Approximate values: calculated results with some random noise added.

We report the approximate DFT (r2SCAN) segregation energy (from the interior of Ge) for substitutional P on Ge or Si sites at the Ge/Si0.25Ge0.75(001) interface (0.79·10¹⁴ at./cm²) (remark: the alloy is an ordered stand-in) as 0.0 eV.
When substitutional Pb on Ge or Si sites at the Ge/Si0.25Ge0.75(001) interface (1.59·10¹⁴ at./cm²) (remark: the alloy is an ordered stand-in) is treated with approximate DFT (r2SCAN), the segregation energy (from the interior of Si0.25Ge0.75) is about 0.04 eV.
Within the approximate DFT (r2SCAN) approximation, the segregation energy (from the interior of Al0.25Ga0.75As) for the Al0.25Ga0.75As/GaAs(001) heterojunction with an interfacial Sb_As defect (1.56·10¹⁴ at./cm²) takes the value about -0.10 eV.
With exchange and correlation described by approximate hybrid DFT (HSE06), the segregation energy (from the interior of In0.5Ga0.5P) for H as an interstitial at the interface of In0.5Ga0.5P on GaAs(001) (1.56×10¹⁴ per cm²) is 0.0 eV.
Note on substitutional Se on Ge or Si sites at the Ge/Si0.25Ge0.75(001) interface (1.59·10¹⁴ at./cm²) (remark: the alloy is an ordered stand-in): segregation energy (from the interior of Si0.25Ge0.75) with approximate DFT (r2SCAN) is about -0.08 eV.
If approximate hybrid DFT (HSE06) is used for Si_Al, Si_Ga or Si_In at the In0.5Al0.5P/In0.5Ga0.5P(001) interface (1.55·10¹⁴ at./cm²), the resulting segregation energy (from the interior of In0.5Ga0.5P) is 0.0 eV.
Approximate DFT (r2SCAN) segregation energy (from the interior of Ge) for aluminum occupying Ge or Si lattice sites at the interface of germanium on (001)-oriented silicon (0.84·10¹⁴ at./cm²): about 0.13 eV.
Method: approximate hybrid DFT (HSE06); property: segregation energy (from the interior of Si0.75Ge0.25); structure: H_i at the Si/Si0.75Ge0.25(001) heterointerface (1.66·10¹⁴ at./cm²) (remark: the alloy is an ordered stand-in); value: about 0.03 eV.
Applied to Tl in place of Ge or Si at the interface of Si0.75Ge0.25 on Si(110) (1.19×10¹⁴ per cm²) (remark: the alloy is an ordered stand-in), approximate DFT (r2SCAN) gives the segregation energy (from the interior of Si0.75Ge0.25) as about 0.05 eV.
[approximate hybrid DFT (HSE06)] The segregation energy (from the interior of Ge) for S substituting for Ge at the interface between GaAs and the Ge(001) substrate (1.55·10¹⁴ at./cm²) is -0.80 eV.
The approximate DFT (r2SCAN) segregation energy (from the interior of AlN) for the Sn-on-Al or Sn-on-Ga substitutional defect at the interface of AlN on (0001) GaN (2.85·10¹⁴ at./cm²) is about -0.33 eV.
For a system consisting of the In0.5Al0.5As/In0.5Ga0.5As(001) heterojunction with an interfacial N_As defect (0.72·10¹⁴ at./cm²), the approximate DFT (r2SCAN) segregation energy (from the interior of In0.5Al0.5As) is 0.00 eV.
The approximate hybrid DFT (HSE06) functional places the segregation energy (from the interior of Ge) for Se substituting for Ge at the interface between GaAs and the Ge(001) substrate (1.55·10¹⁴ at./cm²) at -0.50 eV.
Turning to gallium occupying germanium or silicon sites at the interface of silicon grown on (001)-oriented Si0.75Ge0.25 (1.66·10¹⁴ at./cm²) (remark: the alloy is an ordered stand-in), the approximate DFT (r2SCAN) segregation energy (from the interior of Si0.75Ge0.25) amounts to about 0.0 eV.
For Al substituting for Ge or Si at the Si0.5Ge0.5/Si(110) heterointerface (1.19·10¹⁴ at./cm²) (remark: the alloy is an ordered stand-in), the segregation energy (from the interior of Si) expected from approximate DFT (r2SCAN) is -0.3 eV.
System: the B-on-Al or B-on-Ga substitutional defect at the interface of AlN on (0001) GaN (0.71·10¹⁴ at./cm²); functional: approximate DFT (r2SCAN); segregation energy (from the interior of GaN): about 0.02 eV.
